* Ga1 Pd1 Y1 [No. 62], Ga_Pd–Pd_Ga double antisite, charge: 0: ML-r2SCAN meta-GGA antisite pair formation energy (nearby sites) 0.72 eV
* Al1 K1 Te2 [No. 2]: ML-r2SCAN meta-GGA bulk modulus B 14.3 GPa
* Ag1 Mn3 Zr2 [No. 129], (103) facet: ML-RPBE E_ad of N using RPBE -2.30 eV
* Mn1 Ni9 Sn2 [No. 123], (110) facet: ML-r2SCAN meta-GGA vacuum work function 4.33 eV